| Formula | Method | Work of adhesion W_adh for rigid separation [J/m2] |
|---|---|---|
| ZrNCl monolayer contacted by Ag(111) | ML-r²SCAN+rVV10 | 0.4 |
| PbI2 monolayer contacted by VTe2 | ML-r²SCAN+rVV10 | 0.2 |
| monolayer GeS on ZrSiTe | ML-r²SCAN+rVV10 | 0.3 |
| HfSe2 monolayer contacted by Sn(100) | ML-r²SCAN+rVV10 | 0.4 |
| ZrNCl monolayer contacted by VN(100) | ML-r²SCAN+rVV10 | 0.5 |
| monolayer PdSe2 on Rh(100) | ML-r²SCAN+rVV10 | 3.1 |
| HfS2 monolayer contacted by Ir(100) | ML-r²SCAN+rVV10 | 2.0 |
| HfS2 monolayer contacted by Hf(10-10) | ML-r²SCAN+rVV10 | 2.7 |
| monolayer PtS2 on TiS2 | ML-r²SCAN+rVV10 | 0.3 |
| GeS monolayer contacted by NiSi2(111) | ML-r²SCAN+rVV10 | 1.1 |
| GaS monolayer contacted by NbC(100) | ML-r²SCAN+rVV10 | 0.6 |
| phosphorene monolayer contacted by Tl(10-10) | ML-r²SCAN+rVV10 | 0.5 |